Properties predicted by machine learning for real and hypothetical materials (not simulated directly).

Calculations on β-digallium tetrabromide with ML-r²SCAN+rVV10 yield an in-plane (ab) electron effective mass of 1.20 m₀.
Calculations on Ag2 F12 K1 Rb1 Ti2 in P312 with ML-r²SCAN yield an in-plane (ab) electron effective mass of 25.5 m₀.
Calculations on In2 Pd1 Si1 Te6 in I4mm with ML-r²SCAN+rVV10 yield an in-plane (ab) electron effective mass of 0.54 m₀.
With ML-r²SCAN+U, we obtain for Cr2 Ge1 O6 Sr1 in R3 an in-plane (ab) electron effective mass of 1.66 m₀.
Calculations on Ba1 I1 Ni1 P1 in R3m with ML-r²SCAN+rVV10 yield an in-plane (ab) electron effective mass of 0.64 m₀.
Calculations on Ca1 Ir1 O6 Sr3 in R$\bar{3}$c with ML-r²SCAN yield an in-plane (ab) electron effective mass of 6.1 m₀.
With ML-r²SCAN+rVV10, we obtain for Ag1 Cu1 Si1 Te4 Zn1 in I$\bar{4}$ an in-plane (ab) electron effective mass of 0.149 m₀.
Calculations on B1 Eu1 F6 in P$\bar{3}$1c with ML-r²SCAN+U yield an in-plane (ab) electron effective mass of 34 m₀.